# Estimates from a network trained on simulations for possibly hypothetical materials

AlF3 (aluminium trifluoride) (P6/mmm, No. 191)
functional: ML-r2SCAN
hole effective mass along the c axis: 3 m_e

Sn3Cu2O9 (Fmmm, No. 69)
functional: ML-r2SCAN
m*_DOS,h: 5 m_e